To the reader: each result here is what a machine-learned model estimates the named functional would give, not a calculation or measurement. Some random noise has been added.

In the case of a vacant site bordered by three Ga and one Zn in substitutional positions in diamond cubic Si (Fd-3m), the total neutral-cluster binding energy from estimated HSE06 hybrid DFT is 5.62 eV.
For substitutional bismuth at the ScB2/SiGe(001) interface (remark: an idealized interface), estimated r2SCAN meta-GGA gives the interface segregation energy (lowest-energy interface site minus semiconductor bulk site) as -1.16 eV.
According to estimated HSE06 hybrid DFT, the binding energy (energy released when two neutral defects form a neutral pair) for one ruthenium atom adsorbed on the sheet paired with one iron atom adsorbed on the sheet at nearest-neighbour distance in 1L WS2 equals 2.16 eV.
In this work, the segregation energy (minimum dopant energy over interface sites minus its energy within the semiconductor) for a single aluminum atom replacing Ge at the interface of Ir2Si on Ge(001) (remark: an idealized interface) at the estimated r2SCAN meta-GGA level is -0.9 eV.
Turning to a nearest-neighbor Co_i–V_O pair in cubic yttrium oxide, the estimated HSE06 hybrid DFT Eb (positive if bound) for neutral defects amounts to 3.0 eV.
Property: relaxed film-substrate work of separation; system: an interface holding 13.7 atoms/nm² of boron between Ni(111) and BaF2(111) (remark: this method failed a lab check: a work of adhesion's change between two substrates); estimated r²SCAN+rVV10 value: 0.8 J/m^2.
With the estimated HSE06 hybrid DFT functional, the E_bind for neutral pair from neutral constituents (energy cost of separating the pair) for S(i)-S(i) in molybdenite (molybdenum disulfide) (No. 194) works out to about 0.4 eV.
For a system consisting of the Mg$_{Ge}$-Ta$_{i}$ associate in rutile GeO$_2$, the estimated HSE06 hybrid DFT binding energy (positive if they attract) (between neutral defects) is about 5.6 eV.
For reference, the estimated HSE06 hybrid DFT pair binding energy for neutral defects (isolated defects minus complex) for a pair made of a Re-on-Ca substitution and interstitial Sc (Re_Ca–Scᵢ) in fluorite CaF₂ is about 1.8 eV.
Method: estimated HSE06 hybrid DFT; property: binding energy (positive if they attract) (between neutral defects); structure: Pt in an interstitial position neighboring Cr in an interstitial position (Pt_{i}–Cr_{i}) in zinc-blende SiGe (F-43m, no. 216, ordered alloy structure); value: 1.2 eV.
Based on estimated HSE06 hybrid DFT, the pair binding energy (positive if bound) for neutral pair from neutral constituents for Ag on Ti's site next to As on Ti's site in anatase TiO2 (I41/amd) is estimated at 3.2 eV.
If you need the energy of segregation (dopant at the optimal interface site minus dopant in the semiconductor) for an interface between Mo3Ge and Si(110) containing interstitial palladium (remark: an idealized interface), estimated r2SCAN meta-GGA gives -2.00 eV.
